Calculated results with some random noise added

Calculations on the F-C pair (F_O–C_O) in HfO2 [Pca21, no. 29] with approximate HSE06 hybrid DFT yield a transition level (3−/−) above Ev of 5.75 eV.